Estimates for ideal, clean interfaces

estimated r²SCAN+rVV10 run on zircon-type zirconium silicate (100) on top of tetragonal yttrium phosphate (100) finished: work of separation = 2.1 J m⁻²
estimated r²SCAN+rVV10 run on orthorhombic Pd3S(001) on top of rhombohedral molybdenum disulfide (0001) (remark: this method failed a lab check: work of separation) finished: work of separation = 1 J m⁻²
estimated r²SCAN+rVV10 run on olivine-type beryllium aluminate (101) covered by thallium(0001) (remark: this method failed a lab check: a work of adhesion's change between two substrates) finished: work of separation = 0.6 J m⁻²
estimated r²SCAN+rVV10 run on scheelite-type lead tungstate (101) covered by strontium(111) (remark: this method failed a lab check: a work of adhesion's change between two substrates) finished: work of separation = 1 J m⁻²
estimated r²SCAN+rVV10 run on B-terminated aluminium diboride-type niobium diboride (0001) covered by lanthanum(001) (remark: this method has passed no lab check, and failed one on pairs that react) finished: work of separation = 4 J m⁻²
estimated r²SCAN+rVV10 run on CsCl-type PrMg(110) on top of cubic vanadium nitride (100) finished: work of separation = 2.1 J m⁻²
estimated r²SCAN+rVV10 run on monazite-type lanthanum phosphate (001) covered by gallium(010) (remark: this method failed a lab check: a work of adhesion's change between two substrates) finished: work of separation = 0.6 J m⁻²
estimated r²SCAN+rVV10 run on face-centered cubic gold(111) on top of tetragonal PdHg(101) finished: work of separation = 2.3 J m⁻²
estimated r²SCAN+rVV10 run on tetragonal titanium aluminide (001) on top of orthorhombic YGe3(010) finished: work of separation = 5.4 J m⁻²
estimated r²SCAN+rVV10 run on I41/amd Sn(110) on P63/mmc InSe(0001) (remark: this method failed a lab check: work of separation) finished: work of separation = 0.3 J m⁻²
estimated r²SCAN+rVV10 run on P6/mmm ScB2(11-20) on Pm-3m ScRh3(100) finished: work of separation = 4.8 J m⁻²
estimated r²SCAN+rVV10 run on rutile-type iridium oxide (110) on top of orthorhombic copper cadmium germanium sulfide (010) (remark: this method failed a lab check: work of separation) finished: work of separation = 1.5 J m⁻²